crystal  symmetry  case  functional  remark  result
SrMgCdP2  P21/m  (10-1) surface  ML-r²SCAN+rVV10  -  tensile surface stress τ averaged over in-plane directions 0.4 N/m
hexagonal SrAu5  No. 191  -  ML-r2SCAN  -  ε″ (interband, 1.5 eV) 9
Mg4SnGe  P4/mmm  -  ML-r2SCAN  -  non-SOC r2SCAN band gap 0.2 eV
O18H16N2S4  P21/c  -  ML-r²SCAN+rVV10  -  predicted direct gap Eg^dir 6.3 eV
tetragonal ZnNb5C2  No. 139  -  ML-r2SCAN  -  plasma frequency along the direction where it is lowest 2.9 eV
tetragonal MgSi6Al  No. 123  -  ML-r2SCAN  -  lowest principal unscreened plasma frequency 3.8 eV
C22H16N2  P-1  -  ML-HSE06  -  predicted direct gap Eg^dir 2.4 eV
orthorhombic TeMg4Ag2  No. 65  -  ML-r2SCAN  -  ε″ (interband, 3 eV) 9
a-Ti-Zr-O-N (cation ratio Ti:Zr = 52:48, N/(N+O) = 0.35)  -  -  ML-r²SCAN+rVV10  a learned potential made the glass  average bond distance 2.08 Å
orthorhombic Ba2RhPdIn6  No. 71  -  ML-r2SCAN  -  elastic tensor component C11 92 GPa
monoclinic Li2TeO3 (lithium tellurite)  No. 4  -  ML-r²SCAN+rVV10  -  volumetric mass density 4.0 g/cc
P4/mbm Nb3B2(100) on P4/mmm CoPt(001)  -  -  ML-r²SCAN+rVV10  -  work function of the film minus that of the substrate -1.1 eV